scheelite-structured CaWO<sub>4</sub>(112)/Os(0001) interface | ML-r2SCAN+rVV10 (remark: this method failed a lab check) | angle of contact 139 °
Bi<sub>2</sub>(TeO<sub>3</sub>)<sub>3</sub>(100) surface (#14) | ML-r2SCAN | occupied surface-state energy referenced to the valence band top 0.169 eV
LaIn<sub>5</sub>O<sub>12</sub> (#166), 300 K | ML-r2SCAN | heat-capacity-weighted anharmonic linewidth (% of frequency) 3.35
ordered Au<sub>2</sub>In<sub>0.5</sub>Ga<sub>0.5</sub>Bi (#10) | ML-r2SCAN | Pugh's ratio B/G 5.42